The numbers that follow are not calculations or measurements: all are machine-learned estimates of what the specified method would give. Some random noise has been added.

The interfacial work of separation obtained with ML-r2SCAN for TaN(11-20) (ε-TaN structure) coated with Cu(111), with S at 0.40 monolayer coverage at the boundary (remark: not checked against measurements) is 0.1 J/m2.
The short answer is that the ML-r2SCAN relaxed interfacial work of separation for Pd(001) on Si3N4(0001) (β-silicon nitride structure) with 12.7 Cl atoms per square nanometre where the two meet (remark: not checked against measurements) is about 1.2 J/m2.
The work of separation after relaxation for Sb(0001) on W2B(101) (CuAl2 structure) with Si at 1 monolayer coverage between them (remark: this method has passed no lab check, and failed one on pairs that react), according to ML-r2SCAN+rVV10, is about 1.0 J/m².
According to ML-r2SCAN+rVV10, the relaxed separation work (lower of the values for leaving the impurity on the film or on the substrate) for the Al3Sc(111)/B-ended aluminium diboride-type VB2(0001) interface with 6.9 O atoms per square nanometre (remark: this method has passed no lab check, and failed one on pairs that react) equals about 2.0 J/m².
For the neutral complex binding energy for Al at a site normally held by Si and one Cu atom in an interstitial position side by side in SiGe (F-43m), the ML-HSE06 value is 1.72 eV.
[ML-r2SCAN] The best-site segregation energy for interstitial Pt located at the Si(111)/ScPd3 boundary (remark: an idealized interface) is -3.3 eV.
With the ML-HSE06 functional, the interstitial trapping energy for one Ni atom in an interstitial position held at the vacancy-dopant cluster Zn4V in germanium (remark: all defects neutral) works out to 1.34 eV.
System: Bi substituting for Si and Nb occupying one Ge site in adjacent positions in the SiGe lattice; functional: ML-HSE06; pair binding strength (energy by which the neutral pair lies below its separate neutral constituents): about 1.3 eV.
For Te on the Ge sublattice at the junction of VSi2 and Ge(001) (remark: an idealized interface), ML-r2SCAN gives the bulk-to-interface segregation energy as -2.8 eV.
Going by ML-HSE06, the neutral-state binding energy for a single Be vacancy with the Se-on-O substitution as its nearest neighbour in wurtzite BeO should be 4.21 eV.
Checked the ML-r2SCAN bulk-to-interface segregation energy for a substitutional N atom sitting between the YIn3 (relaxed from COD 1539399) film and the Si(001) surface (remark: an idealized interface) and got about -2.3 eV.
Question: For Pd(001) in contact with polar orthorhombic hafnia-type ZrO2(110) across an interface containing 0.62 ML of O (remark: not checked against measurements), what is the relaxed work of separation in ML-r2SCAN? Answer: 0.9 J/m2.
For reference, the ML-HSE06 pair binding energy for the first-neighbour pair formed by a vacancy on the Si sublattice and a single Cd atom replacing Ge in SiGe (remark: all defects neutral) is 2.52 eV.
